A fitted model's guesses for known or invented materials:

ML-PBEsol predicts that Mg2ReH6 [R-3m] has an energy of formation of -0.2 eV per atom.
ML-r2SCAN predicts that Pt5SiAs [P4/mmm] has an energy of formation of -0.4 eV per atom.
ML-HSE06 predicts that LaGa(BO$_{3}$)$_{2}$ [C2, #5] has an energy of formation of -2.7 eV per atom.
ML-r2SCAN predicts that Zr$_{6}$Zn$_{23}$As [Fm$\bar{3}$m, #225] has an energy of formation of -0.3 eV per atom.
ML-r2SCAN gives Hf$_{2}$Cu$_{4}$Ni$_{3}$ [C2/m, #12] an energy of formation of -0.3 eV per atom.
ML-r2SCAN predicts that Sr$_{2}$NiAu [P1, #1] has an energy of formation of -0.4 eV per atom.
ML-r2SCAN gives Ca$_{4}$Ni$_{4}$Sn$_{6}$Ru [C2/c, #15] an energy of formation of -0.5 eV per atom.
ML-r²SCAN+rVV10 predicts that InCuGeAuS$_{4}$ [I222, #23] has an energy of formation of -0.4 eV per atom.
ML-r²SCAN+rVV10 gives Mg$_{2}$Ga$_{2}$PN$_{5}$ [Cmc2$_{1}$, #36] an energy of formation of -0.9 eV per atom.
ML-r²SCAN+U predicts that La$_{2}$NiTiO$_{6}$ [P$\bar{1}$, #2] has an energy of formation of -3.2 eV per atom.
ML-r²SCAN+rVV10 gives RaTiS3 [Pna21] an energy of formation of -1.9 eV per atom.
ML-PBEsol gives Ca$_{7}$Mg$_{2}$N$_{8}$ [P$\bar{3}$m1, #164] an energy of formation of -0.8 eV per atom.
ML-r²SCAN+rVV10 predicts that C$_{5}$H$_{9}$N$_{2}$O$_{8}$Sm [C222$_{1}$, #20] has an energy of formation of -1.1 eV per atom.
ML-r2SCAN predicts that Zr2Cd3 [I4/mmm] has an energy of formation of -0.1 eV per atom.
ML-r2SCAN predicts that Pd$_{2}$Zn$_{2}$Al [Pmmn, #59] has an energy of formation of -0.6 eV per atom.
ML-revTPSS gives Li$_{3}$Ir$_{2}$ [C2/c, #15] an energy of formation of -0.1 eV per atom.
ML-r2SCAN gives BaRu$_{2}$BSi [I4mm, #107] an energy of formation of -0.5 eV per atom.
ML-r2SCAN gives Y3PSe2 [P-3m1] an energy of formation of -2.0 eV per atom.
ML-r2SCAN gives Sc$_{5}$BiSb$_{4}$ [C2/m, #12] an energy of formation of -1.1 eV per atom.
ML-r²SCAN+U gives KLiMn$_{2}$F$_{6}$ [R3, #146] an energy of formation of -3.0 eV per atom.
ML-r²SCAN+rVV10 predicts that In2SiF6 [Fmmm] has an energy of formation of -2.7 eV per atom.
ML-r2SCAN gives YNb$_{2}$C$_{3}$ [P6$_{3}$/mmc, #194] an energy of formation of -0.5 eV per atom.
ML-r2SCAN predicts that Mn$_{2}$Ni$_{8}$Ge$_{4}$AlMg [Amm2, #38] has an energy of formation of -0.3 eV per atom.
ML-r²SCAN+rVV10 predicts that RbH$_{2}$SeI [Pmma, #51] has an energy of formation of -0.7 eV per atom.